Surrogate-model predictions for real and hypothetical materials (not simulated directly):

compound  space group  case  theory  remark  result
monoclinic RhPd$_{16}$Sb$_{15}$  Cm, #8  -  ML-r²SCAN  -  formation enthalpy -0.41 eV per atom
triclinic RbHSO$_{4}$  P1, #1  -  ML-r²SCAN  -  static dielectric constant κ 5.36
orthorhombic TaMnCoIr(001) surface  Pmmm, #47  -  ML-RPBE  -  RPBE adsorption energy of O -1.39 eV
KBaSb  P63/mmc  K vacancy, in the growth that favours it most  ML-r2SCAN with HSE06 band edges  further charges may be stable  defect formation enthalpy with the Fermi energy at midgap 0.12 eV
tetragonal RuIrO$_{4}$(110) surface  I4$_{1}$md, #109  -  ML-r²SCAN  -  surface energy per unit area 1.85 J m⁻²
Tc impurity in Au at T = 400 K  -  -  ML-r²SCAN  -  grain boundary segregation free energy -0.12 eV
trigonal Pt$_{2}$TiS$_{6}$  P-3m1, #164  -  ML-r2SCAN+rVV10  -  predicted VBM–CBM gap 0.47 eV
non-crystalline La-doped SiO$_{2}$ (22 cation % La)  -  -  ML-r²SCAN  a learned potential made the glass  predicted electronic band gap taking tail states into account 4.52 eV
non-crystalline La-doped SiO$_{2}$ (7 cation % La)  -  -  ML-r²SCAN  a learned potential made the glass  ΔE$_{f}$ -2.98 eV per atom
Cs3Cu4BiO5  Pbca  -  ML-r2SCAN+U  without LO-TO splitting  highest optical phonon frequency at Γ 724 cm-1
β-AlGaO$_{3}$/β-(Al$_{0.75}$In$_{0.25}$)$_{2}$O$_{3}$ heterostructure, pseudomorphic on β-Ga$_{2}$O$_{3}$(010)  -  -  an ML model of a dielectric-dependent hybrid with spin–orbit coupling  this method failed a lab check  E$_{v}$(β-AlGaO$_{3}$) - E$_{v}$(β-Al$_{1.5}$In$_{0.5}$O$_{3}$) 0.24 eV
monoclinic NaYZnWO$_{6}$(201) surface  C2/c, #15  from the bulk band edges  ML-HSE06  -  E$_{vac}$ − E$_{VBM}$ 7.21 eV
YAu on top of H-terminated diamond(100)  -  -  ML-r2SCAN with HSE06 band edges  this method failed a lab check  n-type barrier height 3.79 eV
Sc(0001)/1L-MoSi$_{2}$N$_{4}$  -  -  ML-r2SCAN+rVV10 with HSE06 band edges  this method failed a lab check  n-type barrier height -0.17 eV
trigonal Sr$_{3}$Ni$_{26}$(10-10) surface  P-3m1, #164  -  ML-r²SCAN  -  surface energy per unit area 1.63 J m⁻²
monoclinic Zr$_{9}$Al$_{2}$CoRu  C2/c, #15  -  ML-r²SCAN  -  intrinsic resistivity at 300 K 170 μΩ cm
amorphous Ti73Ta14Y13 oxynitride with 41% N  -  -  ML-r2SCAN+rVV10  a learned potential made the glass  elastic modulus 149 GPa
tetragonal Rb$_{5}$Al$_{3}$Ga$_{2}$Te$_{10}$  I4/mcm, #140  -  ML-r²SCAN  -  shear modulus 11.2 GPa
hexagonal Al$_{2}$HfSe$_{5}$(10-11) surface  P6$_{3}$mc, #186  from the bulk band edges  ML-HSE06  -  E$_{vac}$ − E$_{VBM}$ 5.92 eV
monoclinic YBrF$_{2}$  P2$_{1}$/c, #14  for T = 300 K  ML-r2SCAN+rVV10  -  lattice thermal conductivity κ$_{l}$ in the absence of isotopic disorder 2.04 W/(m·K)
Ir(001)/TaN-terminated Ta$_{2}$N(−12−11) (ε-Fe2N type) stack  -  -  ML-r2SCAN+rVV10  this method failed a lab check  ideal work of separation 5.68 J m⁻²
trigonal Ba$_{2}$SrCaSi$_{2}$O$_{8}$(11-20) surface  P-3m1, #164  -  ML-r²SCAN  -  surface energy per unit area 0.98 J m⁻²
R-3c InF3(01-12) on Cc Cu2GeSe3(010)  -  -  ML-r2SCAN+rVV10  this method failed a lab check  ideal work of separation 0.71 J m⁻²
Rb6SrEu3Cl8F3  C2/m  (20-1) surface  ML-r2SCAN+rVV10  -  E$_{vac}$ − E$_{VBM}$ 1.91 eV
MgGa$_{2}$ on top of InGaAs$_{2}$(110)  -  -  ML-r2SCAN with HSE06 band edges  this method failed a lab check  n-type barrier height -0.08 eV
Y2GeS4  Pnma  -  ML-r²SCAN  without LO-TO splitting  highest optical phonon frequency at Γ 349 cm-1
NbMnPd6  P4/mmm  -  ML-r²SCAN  -  intrinsic resistivity at 300 K 20.5 μΩ cm
trigonal InZr$_{2}$SiS$_{2}$(01-13) surface  P-3m1, #164  -  ML-r²SCAN  -  work function Φ 4.02 eV
monoclinic CaZr$_{5}$N$_{6}$  C2/m, #12  -  ML-r²SCAN  -  predicted VBM–CBM gap 0.00 eV
Tl3VS4  P-43m  (100) surface  ML-r2SCAN+rVV10  -  E$_{vac}$ − E$_{VBM}$ 5.47 eV
S2Hf2BiSb  I4mm  -  ML-r²SCAN  -  shear modulus 37.1 GPa
Y2AgSi2  P4/mbm  -  ML-r²SCAN  -  ω$_{p}$ 3.30 eV